Machine-learning estimates, not calculations

| formula | method | remark | ideal work of separation [J/m2] |
|---|---|---|---|
| ZrIr$_{3}$ (110)/ZnF$_{2}$ (110) interface | ML-estimated r²SCAN+rVV10 | this method failed a lab check: work of separation | 1.69 |
| tetragonal MoO$_{2}$ (001)/YZn (110) interface | ML-estimated r²SCAN+rVV10 | - | 3.25 |
| R32 Ni3S2(10-11) on P-3m1 Ag2F(01-11) | ML-estimated r²SCAN+rVV10 | - | 1.12 |
| Ni (100)/rhombohedral Al$_{2}$O$_{3}$ (01$\bar{1}$2) interface | ML-estimated r²SCAN+rVV10 | this method failed a lab check: work of separation | 1.84 |
| P4/mmm TaRu(101) on P21/m ZrSe3(001) | ML-estimated r²SCAN+rVV10 | this method failed a lab check: work of separation | 2.53 |
| KN$_{3}$ (001)/NaBr (100) interface | ML-estimated r²SCAN+rVV10 | - | 0.32 |
| AlTi$_{4}$N$_{3}$ (0001)/TbHg (111) interface | ML-estimated r²SCAN+rVV10 | - | 3.13 |
| Pm-3m NbIr3(100) on Pm-3m CuAu3(100) | ML-estimated r²SCAN+rVV10 | - | 5.06 |
| NiSi (011)/ZnF$_{2}$ (110) interface | ML-estimated r²SCAN+rVV10 | this method failed a lab check: work of separation | 0.95 |
| Pm-3m ThTe(110) on P-3m1 ZrTe2(0001) | ML-estimated r²SCAN+rVV10 | - | 1.02 |
| Ag$_{2}$F (01$\bar{1}$1)/Cu$_{2}$CdSiS$_{4}$ (010) interface | ML-estimated r²SCAN+rVV10 | this method failed a lab check: work of separation | 0.73 |
| HoMg (110)/Pb (111) interface | ML-estimated r²SCAN+rVV10 | - | 1.57 |
| TiIr$_{3}$ (110)/NiSb$_{2}$ (010) interface | ML-estimated r²SCAN+rVV10 | - | 3.26 |
| NiSb (10$\bar{1}$0)/ZrPtGe (001) interface | ML-estimated r²SCAN+rVV10 | - | 2.02 |
| Ta$_{5}$Si$_{3}$ (110)/NbP (001) interface | ML-estimated r²SCAN+rVV10 | - | 4.46 |
| SnF$_{3}$ (110)/As$_{2}$Se$_{3}$ (010) interface | ML-estimated r²SCAN+rVV10 | - | 0.22 |
| R-3 ZnTiO3(10-14) on Ia-3 Y2O3(110) | ML-estimated r²SCAN+rVV10 | - | 1.68 |
| TlInS$_{2}$ (0001)/orthorhombic perovskite BaTiO$_{3}$ (100) interface | ML-estimated r²SCAN+rVV10 | - | 0.31 |
| AlB$_{2}$ (0001)/Ti$_{3}$B$_{4}$ (001) interface | ML-estimated r²SCAN+rVV10 | - | 4.04 |
| Ag$_{3}$Sn (001)/BP (100) interface | ML-estimated r²SCAN+rVV10 | this method failed a lab check: work of separation | 1.77 |
| Pt3Sn(111) on MgO(001) (rock salt structure) | ML-estimated r²SCAN+rVV10 | this method failed a lab check: a work of adhesion's change between two substrates | 0.83 |
| CrB (010)/PdGe (011) interface | ML-estimated r²SCAN+rVV10 | - | 2.95 |
| SrSi$_{6}$N$_{8}$ (010)/Ag$_{2}$BaGeS$_{4}$ (110) interface | ML-estimated r²SCAN+rVV10 | - | 1.14 |
| CuPd(110) on Nb2C(0001) (anti-CdI2 structure) | ML-estimated r²SCAN+rVV10 | this method has passed no lab check, and failed one on pairs that react | 4.65 |